Machine-learning estimates, not calculations

Formula, Method, Remark, Work of separation [J m⁻²]
rhombohedral PdCoO2(0001)/hexagonal ZnS(10-10) [4H polytype] junction, estimated r²SCAN+rVV10, this method failed a lab check: work of separation, 2.22